Throughout this document, values are a machine-learned model's estimates of what the named functional would produce, not calculations or measurements. Some random noise has been added.

ML-estimated r2SCAN puts the interfacial segregation energy (energy at the preferred interface site, taking the semiconductor interior as zero) for Zn occupying one Si site in the interfacial region of Cr3Si (A15)/Si(110) (remark: an idealized interface) at about -1.8 eV.
If you need the defect-defect binding energy for the Ga_Al substitutional defect as a nearest neighbour of the Al monovacancy in zinc-blende AlAs (remark: all defects neutral), ML-estimated HSE06 gives 0.6 eV.
The entry for the Zn_i defect held at a complex of one vacancy and four C on adjoining lattice sites in Si (Fd-3m) records the ML-estimated HSE06 interstitial trapping energy (energy before capture minus energy after, neutral charge states throughout) as about 4.2 eV.
The entry for Ir(001) on ZrO2-ended cubic perovskite-type BaZrO3(001) with 0.44 ML of N trapped beneath the film (remark: not checked against measurements) records the ML-estimated r2SCAN work of separation after relaxation as about 0.8 J/m².
Evaluating the impurity-modified work of separation for a film of Ir(001) on Al2O3(100) (β-gallia structure) with N at 0.44 monolayer coverage at the interface (remark: this method failed a lab check: a work of adhesion's change between two substrates) with ML-estimated r2SCAN+rVV10 gives 0.9 J/m².
Method: ML-estimated r2SCAN; property: segregation energy; structure: the Nb interstitial in the interfacial region of La/Si(110) (remark: an idealized interface); value: -1.8 eV.
If you need the interfacial work of separation (both surfaces relaxed, impurity retained by the one that binds it more strongly) for orthorhombic perovskite-type LaGaO3(120) coated with In(101), with Cl at 0.88 monolayer coverage at the boundary (remark: this method failed a lab check: a work of adhesion's change between two substrates), ML-estimated r2SCAN+rVV10 gives 0.8 J/m2.
With ML-estimated r2SCAN, the interface segregation energy for Be on the Si sublattice at the interface that Si(110) forms with Zr5Ge3 (remark: an idealized interface) is -2.3 eV.
Evaluating the segregation energy for YC2 on Ge(111) with N at a site normally held by Ge at the interface (remark: an idealized interface) with ML-estimated r2SCAN gives -4.5 eV.
For reference, the ML-estimated HSE06 pair dissociation energy (energy needed to split the neutral pair into isolated neutral defects) for the first-neighbour pair formed by a single Mo interstitial and F at a site normally held by O in α-Al2O3 is about -0.2 eV.
This section concerns a cluster of one Si and three C substituted next to a vacancy in germanium (remark: all defects neutral), whose total cluster binding energy in ML-estimated HSE06 is 0.2 eV.
With exchange and correlation described by ML-estimated HSE06, the binding energy (neutral pair relative to its separate neutral parts, positive if bound) for the 1NN complex of the Si-on-O substitution with a vacant O site in TiO2 (I41/amd) is 0.2 eV.
